Surrogate-model predictions

{"formula": "cubic NdB6(111) deposited on bcc Na(111)", "xc": "ML-estimated r²SCAN+rVV10", "work of separation [J/m²]": 0.97}
{"formula": "Fd-3m ZrW2(100) on Fm-3m ScB12(100)", "xc": "ML-estimated r²SCAN+rVV10", "work of separation [J/m²]": 5.99}
{"formula": "cubic ScPtSb(110) deposited on cubic Li3Sb(110)", "xc": "ML-estimated r²SCAN+rVV10", "work of separation [J/m²]": 1.77}
{"formula": "P63/mmc Ti2GaN(0001) on Pnma Nb2C(100)", "xc": "ML-estimated r²SCAN+rVV10", "work of separation [J/m²]": 3.61}
{"formula": "cubic VN(100) deposited on TiSi2-type RuAl2(111)", "xc": "ML-estimated r²SCAN+rVV10", "remark": "this method failed a lab check: work of separation", "work of separation [J/m²]": 2.1}
{"formula": "R-3m NaScO2(10-14) on Fm-3m CaF2(111)", "xc": "ML-estimated r²SCAN+rVV10", "work of separation [J/m²]": 0.64}
{"formula": "rhombohedral HgIn(01-12) deposited on L12 HfIr3(111)", "xc": "ML-estimated r²SCAN+rVV10", "work of separation [J/m²]": 2.76}
{"formula": "cubic TbHg(110) deposited on cubic ScAl3(110)", "xc": "ML-estimated r²SCAN+rVV10", "work of separation [J/m²]": 2.17}